Estimates, from a fitted model

Columns: ML-estimated bulk modulus [GPa]; ML-estimated thermal conductivity [W/(m K)]; ML-estimated energy of formation [eV/at.]
MnAlAs2 = 62 9.5 -0.42
Mo5Si4 = 228 14.2 -0.41
SrTbAgTe3 = 39.6 0.84 -1.35
Ca5P3O10.94F2.06H0.025 = 90 2.10 -3.39
SbTeBr = 22.9 1.04 -0.33
Ba6ZrSe8 (space group No. 225) = 38.6 0.98 -2.18
Ca4C2O7(OH)2 = 62 2.30 -2.50
Sr0.16La1.84NiO4 = 133 2.51 -3.00